{"formula": "La4Zr8Sc2SiIr2", "sg": "R-3m", "xc": "ML-r2SCAN meta-GGA", "absorptive part of the interband relative permittivity at 1 eV": 43.3}
{"formula": "Y6In5Ge", "sg": "C2221", "xc": "ML-r2SCAN meta-GGA", "absorptive part of the interband relative permittivity at 1 eV": 34.3}
{"formula": "Zr4Co7Si6", "sg": "Im-3m", "xc": "ML-r2SCAN meta-GGA", "absorptive part of the interband relative permittivity at 1 eV": 22.1}
{"formula": "Ta4WIr5", "sg": "P2/m", "xc": "ML-r2SCAN meta-GGA", "absorptive part of the interband relative permittivity at 1 eV": 15.7}
{"formula": "Bi3NiGa3Sn2", "sg": "Pm", "xc": "ML-r2SCAN meta-GGA", "absorptive part of the interband relative permittivity at 1 eV": 70}
{"formula": "Mg2Ag2BiPd", "sg": "Immm", "xc": "ML-r2SCAN meta-GGA", "absorptive part of the interband relative permittivity at 1 eV": 28.2}
{"formula": "CuTiCoPt", "sg": "F-43m", "xc": "ML-r2SCAN meta-GGA", "absorptive part of the interband relative permittivity at 1 eV": 35.0}
{"formula": "HfPd3Sb2Si2", "sg": "Fm-3m", "xc": "ML-r2SCAN meta-GGA", "absorptive part of the interband relative permittivity at 1 eV": 27.4}
{"formula": "Y4PNSe2", "sg": "P2/m", "xc": "ML-r2SCAN meta-GGA", "absorptive part of the interband relative permittivity at 1 eV": 10.7}
{"formula": "ZrNb8", "sg": "R-3", "xc": "ML-r2SCAN meta-GGA", "absorptive part of the interband relative permittivity at 1 eV": 24.1}
{"formula": "HfFe5", "sg": "P6/mmm", "xc": "ML-r2SCAN meta-GGA", "absorptive part of the interband relative permittivity at 1 eV": 37.1}
{"formula": "V2Pt2Zn", "sg": "C2/m", "xc": "ML-r2SCAN meta-GGA", "absorptive part of the interband relative permittivity at 1 eV": 43.2}